Note: every value here is a machine-learned estimate of the named method's result; none was calculated or measured. Some random noise has been added.

ML-predicted r2SCAN puts the interfacial segregation energy (energy at the preferred interface site, taking the semiconductor interior as zero) for a single Li interstitial at the interface between Ni2Ge (Co2Si type) and Si(110) (remark: an idealized interface) at about -0.7 eV.
Method: ML-predicted HSE06; property: binding energy Eb (neutral pair from neutral constituents, isolated defects minus complex); structure: an Al substitutional on B complexed with a vacancy on the N sublattice in h-BN; value: about 2.4 eV.
For In(101) bonded to LiNbO3(11-20) (lithium niobate structure) with 4.9e14 atoms/cm² of Mn in between (remark: this method failed a lab check: a work of adhesion's change between two substrates), the relaxed separation work (lower of the values for leaving the impurity on the film or on the substrate) expected from ML-predicted r2SCAN+rVV10 is 0.5 J m⁻².
The E_bind for neutral pair from neutral constituents (energy released on pairing) obtained with ML-predicted HSE06 for the Coᵢ–H_Se pair in 2H-tungsten(IV) selenide is 1.0 eV.
Next is the Sb_Ge-Be_Ge complex in Ge, where ML-predicted HSE06 puts the binding energy E_b (positive = bound) for neutral pair from neutral constituents at about 1.4 eV.
The binding energy for neutral pair from neutral constituents (energy released on pairing) obtained with ML-predicted HSE06 for an As dopant on an O site next to an interstitial Na atom in rhombohedral LaAlO₃ (R3̄c) is 3.9 eV.
Turning to a Hf interstitial defect next to a vanadium interstitial defect in cubic diamond (C), the ML-predicted HSE06 E_b (neutral defects, positive if bound) amounts to 4.7 eV.
Next is an interface between Ni3Ge and Ge(110) containing an interstitial Cl atom (remark: an idealized interface), where ML-predicted r2SCAN puts the segregation energy per atom (most stable interface position minus a position inside the semiconductor) at -2.55 eV.
Based on ML-predicted HSE06, the association energy for neutral pair from neutral constituents (> 0 is attractive) for an Al–B defect pair (Al_{i}–B_{i}) in diamond-cubic Ge (Fd-3m) is estimated at 1.77 eV.
In the ML-predicted r2SCAN description of a single Mn interstitial in the interfacial region of Gd3Si5/SiGe(001) (remark: an idealized interface), the interfacial segregation energy (energy at the preferred interface site, taking the semiconductor interior as zero) is -2.8 eV.
In the ML-predicted HSE06 description of the Be_Ti-Y_Ti complex in anatase (titanium dioxide), the binding energy Eb (neutral pair from neutral constituents, positive means attraction) is -0.08 eV.
Turning to NiAl(110) deposited over S at 5.5 atoms per nm² on HfN(001) (rock salt structure) (remark: not checked against measurements), the ML-predicted r2SCAN relaxed work of separation (cost per unit area of detaching the film, with the impurity on the more favourable face) amounts to 0.90 J m⁻².
Result for the complex formed when the Ti interstitial joins a vacant site bordered by two In in substitutional positions in Si-I, ML-predicted HSE06 level, trapping energy (energy released when the neutral cluster binds one more neutral interstitial): 1.61 eV.
If you need the interfacial segregation energy (energy at the preferred interface site, taking the semiconductor interior as zero) for one Zr atom in an interstitial position at the interface between IrGe (MnP type) and Si(111) (remark: an idealized interface), ML-predicted r2SCAN gives -3.6 eV.
In this work, the segregation energy (dopant energy at the best interface site minus that inside the semiconductor) for a single Na interstitial at the Ge(110) face beneath a layer of In (remark: an idealized interface) at the ML-predicted r2SCAN level is about -1.11 eV.
